Rough figures, taken from calculations and perturbed at random.

With exchange and correlation described by approximate DFT-r2SCAN, the segregation energy E_seg from the Al0.25Ga0.75As interior for Cu as an interstitial at the interface of Al0.25Ga0.75As on GaAs(001) (0.78×10¹⁴ per cm²) is about 0.0 eV.
Here the metastable (1-/0) charge transition level above the VBM for Sr on La's site next to a vacancy of Al in rhombohedral LaAlO3 (R-3c) (remark: the host may rearrange around Sr_La–v_Al(0)) is given by approximate DFT-r2SCAN as 0.45 eV.
Here the upper bound to the energy barrier for migration in three dimensions for Si hopping between interstitial positions in bulk 2H-tungsten disulfide (P63/mmc, net charge 0) is given by approximate DFT-r2SCAN as about 2.54 eV.
For the conduction-band edge of GaAs above that of GaAs0.875Sb0.125 of the GaAs0.875Sb0.125/GaAs heterojunction on AlAs(001), approximate HSE06 + SOC yields 0.20 eV.
At the approximate r²SCAN+rVV10 with HSE06 band edges level, the conduction-band edge of ZrSSe above that of WSi2N4 for ZrSSe on WSi2N4 is -2.11 eV.
Approximate DFT-HSE06 | the (V(Si) + F(O)) complex in orthorhombic Si2N2O (disilicon dinitride oxide) (Cmc21) (remark: the host may rearrange around F_O–v_Si(0); the host may rearrange around F_O(0); v_Si can rearrange into a lower defect) | association energy for neutral pair from neutral constituents (positive if bound) | 5.5 eV
Method: approximate DFT-r2SCAN; property: highest transition-state energy among solute hops; structure: F migration by the vacancy mechanism in SnO (P4/nmm, tetragonal, on O's site, paired with a vacancy of O, charge +1); value: 1.51 eV.
With approximate r²SCAN+rVV10 with HSE06 band edges, the conduction-band edge of SrHfO3 above that of ZnAl2Te4 for Pnma SrHfO3(010) on I-4 ZnAl2Te4(100) is about 2.54 eV.
For the (Zn(Ga) + Li(Ga)) complex in β-gallium oxide (C2/m), approximate DFT-r2SCAN gives the lowest calculated energy vs. the NN pair (charge -3, separation 4.47 Å) as about -0.04 eV.
For P substituting for Si on the film side of the interface between Si and amorphous Ti0.50Si0.50 (sample 7, site 1, coordinated by 3 Ti and 2 Si), we find the approximate r²SCAN (VASP, relaxed) change in electron Schottky barrier height to be about 0.0 eV.
Density functional theory with approximate PBE0 puts the association energy for B(Si)¹⁻ + Si(N)¹⁺ -> (B(Si)–Si(N))⁰ (positive if bound) for the (Si(N) + B(Si)) complex in beta-silicon nitride (P63/m) (remark: B_Si–Si_N(0) can rearrange into a lower defect; B_Si–Si_N can rearrange into a lower defect) at about 1.63 eV.
For the valence-band edge of BaNiO3 above that of NaBiO3 for hexagonal BaNiO3 (10-10) on a rhombohedral NaBiO3 (0001) substrate, the approximate r²SCAN+rVV10 with HSE06 band edges value is about 1.21 eV.
Within approximate r²SCAN+rVV10 with HSE06 band edges, the p-SBH for monoclinic Y2SiO5 (20-1) covered by cubic CoSi2 (111) (remark: this method failed a lab check: a barrier's change between two metals on one substrate) comes to about 4.24 eV.
The approximate DFT-HSE06 prediction for the metastable (1-/0) charge transition level above the VBM of the (H(i) + Zn(Al)) complex in AlN (aluminum nitride) is about 5.5 eV.
For the energy on the substitutional site in the interior of Si relative to the main interface site of Tl_Si at the GaP/Si(001) heterointerface (sheet concentration of 1.69×10¹⁴ atoms/cm²), approximate DFT-r2SCAN yields 0.62 eV.
